tetragonal Be4S3Se (P-4m2), S interstitial (S_i)
functional: ML-r2SCAN with HSE06 band edges
remark: further charges may be stable
transition level above valence band (+1/0): 0.5 eV

trigonal La6Co2Zn (P-31m)
functional: ML-r2SCAN+rVV10
plasma frequency: 2.7 eV

monoclinic KTlIn2W3O13 (P21/m)
functional: ML-r²SCAN
bulk modulus: 62 GPa

MgHg2Se2O (Cmc21), Hg vacancy, in the growth that favours it most
functional: ML-r2SCAN+rVV10 with HSE06 band edges
remark: further charges may be stable
formation energy with Fermi level in mid gap: 1.7 eV